To the reader: each result here is what a machine-learned model estimates the named functional would give, not a calculation or measurement. Some random noise has been added.

Method: ML-predicted hybrid DFT (HSE06); property: neutral-pair binding energy; structure: substitutional phosphorus on the Se site with fluorine substituting for Se as its nearest neighbour in WSe2 monolayer; value: 1.3 eV.
Within ML-predicted hybrid DFT (HSE06), the neutral-pair binding energy for one vanadium atom adsorbed on the sheet and the Cl_S substitutional defect on neighbouring sites in MoS2 monolayer comes to about 2.4 eV.
For WSe2 monolayer in which the V_Se defect has captured an adsorbed scandium atom, the ML-predicted hybrid DFT (HSE06) binding energy (energy released when two neutral defects form a neutral pair) is about 3.7 eV.
Here the binding energy of the complex (neutral defects, isolated defects minus complex) for a vacancy of Hf next to Sr on Hf's site in HfZrO4 (Pc, an ordered alloy) is given by ML-predicted hybrid DFT (HSE06) as 0.66 eV.
For Ge on Ga's site next to interstitial S in wurtzite GaN (P63mc), the ML-predicted hybrid DFT (HSE06) binding energy (positive if they attract) (between neutral defects) is 2.2 eV.
Checked the ML-predicted hybrid DFT (HSE06) pair binding energy (positive if bound) for neutral pair from neutral constituents for a vacancy of As next to interstitial B in CuAu-I ordered InGaAs2 (P-4m2, an ordered alloy) and got 3.4 eV.
With exchange and correlation described by ML-predicted hybrid DFT (HSE06), the E_bind (energy released on pairing) for neutral pair from neutral constituents for H on S's site next to interstitial Na in zinc-blende ZnS (F-43m) is 2.3 eV.
With the ML-predicted hybrid DFT (HSE06) functional, the E$_{b}$ (energy cost of separating the pair) for neutral defects for the (F$_\text{i}$ + Ag$_\text{B}$) complex in c-boron nitride works out to 1.6 eV.
We consider V_{Se}-Pd_{Zn} in zinc blende ZnSe, for which the ML-predicted hybrid DFT (HSE06) binding energy (positive if they attract) (between neutral defects) is 2.24 eV.
With exchange and correlation described by ML-predicted hybrid DFT (HSE06), the association energy for neutral pair from neutral constituents (energy released on pairing) for Ti on Mo's site next to interstitial Ti in 2H-MoS2 (P63/mmc) is 1.52 eV.
The ML-predicted hybrid DFT (HSE06) prediction for the pairing energy (neutral pair from neutral constituents, energy cost of separating the pair) of a pair made of substitutional Au on the Al site and substitutional Ru on the La site (Au_Al–Ru_La) in rhombohedral perovskite lanthanum aluminate is 0.31 eV.
Using ML-predicted hybrid DFT (HSE06), we find that the binding energy (positive if they attract) (between neutral defects) for the In–N complex (In_{Zr}–N_{O}) in zircon (ZrSiO4) is 0.9 eV.
